Estimates, from a fitted model

Columns: ML-estimated shear modulus μ [GPa]; ML-estimated T_m [K]; ML-estimated formation enthalpy [eV/atom]; ML-estimated volume per atom [Å³]; ML-estimated thermal conductivity [W/mK]
EuCu₂Si₁.₅Ge₀.₅, 54 1435 -0.50 16.80 27.4
In₃CoSb₄, 24.1 759 -0.14 27.6 5.7
Mg₀.₁₅Er₀.₈₅, 25.5 1342 -0.06 29.4 8.2
LaAlCo₄, 41.7 1492 -0.25 15.01 13.5
InCrN₀.₀₆B₁.₉₄O₆, 83 1758 -2.4 9.67 7.7
YbSbH8, 11.1 477 -0.05 12.33 2.35
LaZr4N3, 88 2590 -1.6 16.18 17.4
Y0.97Ca0.03CrO3, 107 2662 -3.2 10.91 4.36